Surrogate-model predictions

Task: estimate the ML-predicted HSE06 result for C at an interstitial site in the first coordination shell of P substituting for O in rock-salt MgO (remark: shallow levels aren't counted).
Answer: position of the +3/+2 level above the VBM 2.01 eV

Q: What does surrogate HSE06 give for Al on the Si sublattice paired with substitutional Be on the Si site at nearest-neighbour distance in silicon (remark: shallow levels aren't counted)?
A: The energy of the -2/-3 transition above the valence band top is 0.98 eV.

Q: What does ML-estimated HSE06 give for the N_O-Co_i complex in monoclinic HfO2 (P21/c) (remark: shallow levels aren't counted)?
A: The E(+8/+7) − E_VBM is 0.19 eV.

Q: What does ML-predicted HSE06 give for Y on the Ti site beside an As_O substitution in tetragonal SrTiO3 (remark: shallow levels aren't counted)?
A: The +6/+4 thermodynamic level (from VBM) is 0.85 eV.

Task: estimate the ML-HSE06 result for the O interstitial immediately neighbouring the C interstitial in cubic Y2O3 (Ia-3) (remark: shallow levels aren't counted).
Answer: 0/-2 level, VBM-referenced 3.63 eV

Task: estimate the ML-estimated HSE06 result for the P_In substitutional defect directly beside interstitial O in bixbyite In2O3 (remark: shallow levels aren't counted).
Answer: thermodynamic charge transition level (+2/0) from the valence band 1.71 eV

Q: What does ML-HSE06 give for B on Al's site next to Sr on La's site in rhombohedral LaAlO3 (remark: shallow levels aren't counted)?
A: The energy of the +2/+1 transition above the valence band top is 0.15 eV.

Task: estimate the ML-predicted HSE06 result for a N atom at an interstitial site beside B in place of one C atom in diamond (remark: shallow levels aren't counted).
Answer: +1/0 thermodynamic level (from VBM) 0.14 eV

Q: What does estimated HSE06 give for W in place of one Ga atom beside Hf replacing a Ga atom in zinc-blende GaSb (remark: shallow levels aren't counted)?
A: The transition level above valence band (+1/0) is 0.49 eV.

Q: What does estimated HSE06 give for the nearest-neighbour pair of Na on the In sublattice and the Be-on-In substitution in zinc-blende InP (remark: shallow levels aren't counted)?
A: The transition level above valence band (-1/-2) is 0.54 eV.

Q: What does surrogate HSE06 give for a Cl_i interstitial beside arsenic substituting for oxygen in rutile TiO2 (remark: shallow levels aren't counted)?
A: The ε(+6/+4) − E_V is 1.72 eV.

Task: estimate the ML-estimated HSE06 result for Na substituting for Ga adjacent to In at a site normally held by Ga in beta-Ga2O3 (remark: shallow levels aren't counted).
Answer: 0/-1 level, VBM-referenced 1.18 eV

Q: What does ML-HSE06 give for an interstitial Li atom paired with a single P atom replacing Si at nearest-neighbour distance in low quartz (SiO2) (remark: shallow levels aren't counted)?
A: The ε(+2/0) − E_V is 4.31 eV.

Q: What does ML-estimated HSE06 give for a complex of substitutional germanium on the zinc sublattice and a carbon atom at an interstitial site in zincite (ZnO) (remark: shallow levels aren't counted)?
A: The ε(+1/0) above the valence band maximum is 2.19 eV.

Task: estimate the estimated HSE06 result for P at a S site beside a Mg_Mo substitution in 2H-MoS2 (P63/mmc) (remark: shallow levels aren't counted).
Answer: transition level above valence band (-1/-2) 1.12 eV

Task: estimate the estimated HSE06 result for Ca in place of one Zr atom paired with the Zr vacancy in HfZrO4 (Pc) (an ordered alloy) (remark: shallow levels aren't counted).
Answer: -2/-3 ionization level above the VBM 1.99 eV